Surrogate-model predictions

According to ML-predicted r2SCAN+rVV10, I4_1/amd dimolybdenum nitride (100) on a P6_3/mmc Ti2AlN(0001) substrate has a work of separation of 4.8 J/m². According to ML-predicted r2SCAN+rVV10, P-3m1 Ag2F(10-10) on I4/mcm TiSb2(101) has a work of separation of 1.7 J/m². At the ML-predicted r2SCAN+rVV10 level, Fm-3m silver(111) on an I-4 CZTSe(100) substrate (remark: this method failed a lab check: work of separation) shows a work of separation of 1.1 J/m². At the ML-predicted r2SCAN+rVV10 level, P4_2/mnm CoGa3(100) on a Fddd BaAu2P4(011) substrate (remark: this method failed a lab check: work of separation) shows a work of separation of 1.7 J/m².